# ML estimates for materials that may not exist

Mn5TeCl9 in P21/c / ML-r2SCAN+rVV10 / predicted smallest direct band-gap energy E_g,dir: 2.04 eV
Zn20Te15Se3S2 in P-1 / ML-r2SCAN / total infrared intensity: 3908 km/mol
C6H14ClGdN10O7 in P-1 / ML-r2SCAN+rVV10 / transverse sound velocity: 2.15 km/s
SiZr4Rh5 in P4/mmm / ML-r2SCAN / interband ε_2 at 1.5 eV: 19.5
AcCuO2 in R-3m / ML-r2SCAN+U shifted to the HSE06 gap / n (E ∥ c, λ = 589 nm): 2.01
Cs2CuH7 in C2/c / ML-r2SCAN shifted to the HSE06 gap / refractive index n (λ → ∞): 1.71
TiV4Mn in C2/m / ML-r2SCAN / reflectivity (450 nm): 55.6 %
PbInS2Br in P2_1/m / ML-r2SCAN shifted to the HSE06 gap with spin–orbit coupling / refractive index at 589 nm: 2.93
SrCaPd2P2 in P-3m1 / ML-r2SCAN / mean sound velocity v_m: 2.96 km/s
GaHgSb17Rh4 in P4mm / ML-r2SCAN+rVV10 / density ρ: 7.96 g/cc
LuBO3 in Pnma / ML-r2SCAN+U / T_D derived from the average phonon frequency: 983 K
NbTl4Pt in C2/m / ML-r2SCAN / resistivity–mean free path product (ρλ): 23.2 ×10⁻¹⁶ Ω m²